Machine-learning estimates, not calculations

formula, system, functional, result
4H-SiC, Co_C-Ga_C complex, surrogate HSE06, binding energy associated with Co_C(+1) + Ga_C(+1) → Co_C–Ga_C(+2) 1.28 eV
monoclinic HfO2, F interstitial and the La_Hf substitutional defect side by side, ML-estimated HSE06, binding energy with pair and constituents neutral 1.79 eV